Surrogate-model predictions

crystal & symmetry & case & functional & migration barrier [eV] \\
\hline
NiSi$_2$ (nickel silicide) & No. 225 & Si-vacancy-assisted migration of Si-site In, fluorite-type & surrogate r²SCAN & 1.98 \\
HfO$_2$ (hafnium oxide) & No. 14 & $\mathrm{C_{i}}$ migration, monoclinic, net charge 0 & ML-estimated r²SCAN & 2.24 \\
GaAs (gallium arsenide) & No. 216 & Ga-vacancy-assisted migration of Ga-site Lu, zinc-blende, triply negative & estimated r²SCAN & 2.24 \\
SiC & P63mc & Lu migration by the vacancy mechanism, 4H, on C's site, paired with a vacancy of C, charge -1 & ML-HSE06 & 5.05 \\
YF$_3$ (yttrium fluoride) & No. 62 & $\mathrm{Pd_{i}}$ migration, orthorhombic, doubly positive & ML-r²SCAN & 1.82 \\
Al$_2$O$_3$ (aluminum oxide) & No. 167 & $\mathrm{As_{i}}$ migration, corundum, triply positive & ML-predicted HSE06 & 3.04 \\
GaSb (gallium antimonide) & No. 216 & $\mathrm{Br_{i}}$ migration, zinc-blende, singly positive & ML-estimated HSE06 & 1.14 \\
C & Fd-3m & Lu migration by the vacancy mechanism, diamond-cubic, on C's site, paired with a vacancy of C, charge -1 & ML-r²SCAN & 9.27 \\